Neural-network predictions for materials that may not exist:

Calculations on UCu2SnAu2Se4 (P-6m2) with ML-r²SCAN+rVV10 yield a G of 17 GPa.
With ML-DFT (r2SCAN), we obtain for amorphous SiO2/HfO2 with an oxide layer of 75% Al and 25% Sc (remark: a learned potential made the glass; this method failed a lab check; the HfO2 is largely crystalline) a threshold-voltage change (ΔVTH) of 0.07 V.
With ML-r²SCAN+rVV10, we obtain for amorphous Sb26Ge16Ba53Se5 (remark: a learned potential made the glass) an elastic modulus of 28 GPa.
Calculations on tetragonal AgBe₂AlS₄ (I-42m) with ML-DD-r²SCANH with spin-orbit coupling yield a predicted energy band gap of 4.3 eV.
Calculations on amorphous Si-Ga-In-Zn-O (cation ratio Si:Ga:In:Zn = 59:18:16:7) with ML-r²SCAN+rVV10 (remark: a learned potential made the glass) yield a mass density (ρ) of 3.5 g/cm³.
Calculations on amorphous Si-Ta-O (cation ratio Si:Ta = 52:48) with ML-r²SCAN+rVV10 (remark: a learned potential made the glass) yield an energy of formation from the elements of -3.0 eV/atom.
With ML-DFT (r2SCAN), we obtain for monoclinic Ac₂O₃ (C2/m) an electronic dielectric constant of 4.2.
With ML-HSE06 with spin–orbit coupling, we obtain for the Ga₀.₇₅In₀.₂₅As/In₀.₁₈₇₅Al₀.₁₂₅Ga₀.₆₈₇₅As₀.₈₁₂₅P₀.₁₈₇₅ interface, coherently strained to (001)-oriented InP (remark: this method failed a lab check) a band offset VBM(first layer) − VBM(second layer) of 0.1 eV.